Values estimated by a neural network for materials that may not exist (not first-principles results):

ML-r2SCAN run on ScAl2B2 (space group I4/mmm, no. 139) finished: second-order elastic constant C44 = 102.8 GPa
ML-r2SCAN run on SrPdIn2 (space group Cmcm, no. 63) finished: interband ε_2 at 2 eV = 14.1
ML-r²SCAN+rVV10 run on LaNd3BiTe7 (space group Cmcm, no. 63) finished: second-order elastic constant C33 = 89 GPa
ML-r²SCAN + spin-orbit coupling run on Na3AgSn2Se6 (space group C2/m, no. 12) finished: r2SCAN band gap with spin-orbit coupling = 0.31 eV